{"formula": "I41/amd Sn(101) on Pn-3m SiC2N4(100)", "xc": "ML-r²SCAN+rVV10", "remark": "this method failed a lab check", "work of separation per unit area [J/m²]": 0.77}